Estimates for ideal, clean interfaces

aluminum(111)/sodium tantalate (120) (orthorhombic perovskite type) / ML-estimated r²SCAN+rVV10 (remark: this method failed a lab check: a work of adhesion's change between two substrates) / ideal work of separation (W_sep) 0.91 J/m2
alumina(100) (C2/m)/barium oxide (100) (Fm-3m) interface / ML-estimated r²SCAN+rVV10 / separation work 0.91 J/m2
titanium diantimonide (110) (I4/mcm)/Bi2Te2Se(0001) (R-3m) interface / ML-estimated r²SCAN+rVV10 (remark: this method failed a lab check: work of separation) / separation work 0.49 J/m2
Cmce Ga(100) on R-3m RbTmO2(10-14) / ML-estimated r²SCAN+rVV10 (remark: this method failed a lab check: work of separation) / separation work 0.84 J/m2
tantalum trisulfide (10-2) (P2_1/m)/lead(100) (Fm-3m) interface / ML-estimated r²SCAN+rVV10 / separation work 0.35 J/m2
P-421c Pd4S(001) on I41/a CaWO4(001) / ML-estimated r²SCAN+rVV10 (remark: this method failed a lab check: work of separation) / separation work 1.04 J/m2
lanthanum antimonide (100) (Fm-3m)/LaMg3(111) (Fm-3m) interface / ML-estimated r²SCAN+rVV10 / separation work 1.18 J/m2
cesium lead chloride (100) (Pm-3m)/InGaAs2(100) (P-4m2) [zincblende (110)] interface / ML-estimated r²SCAN+rVV10 / separation work 0.51 J/m2
R-3m RbNdSe2(0001) on R-3c Fe2O3(0001) / ML-estimated r²SCAN+rVV10 / separation work 0.75 J/m2
P42/mnm SnO2(110) on F-43m ScAuSn(100) / ML-estimated r²SCAN+rVV10 / separation work 1.88 J/m2
strontium pyroborate (101) (P2_1/c)/zirconia(100) (Pca2_1) interface / ML-estimated r²SCAN+rVV10 / separation work 1.02 J/m2
titanium trialuminide (101) (I4/mmm)/sodium selenide (110) (Fm-3m) interface / ML-estimated r²SCAN+rVV10 (remark: this method failed a lab check: work of separation) / separation work 0.92 J/m2